Parameter used for Ge2V — ML-estimated volume per atom: 14.82 Å³ per atom
In addition, the ML-estimated volume per atom of Ag3CoS3 is 18.22 Å³.
Properties of Ga2Si0.4Ge3.6Pb3O14
ML-estimated mean atomic volume: 13.36 Å³
Lab notebook, p. 12: NiTa6H6C2S10N, ML-estimated volume per atom = 15.78 Å³
Subject: LiO8N5 ML-estimated atomic volume
Hi, the value is 13.14 Å³.
Recall: the ML-estimated volume per atom of Nd3AlB (Pm-3m, No. 221) is 25.9 Å³.
Students should remember that Cu2PH4CS3N has an ML-estimated atomic volume of 13.34 Å³.
The ML-estimated atomic volume Ω of BrLaTe (Pnma, No. 62) at room temperature is 31.7 Å³.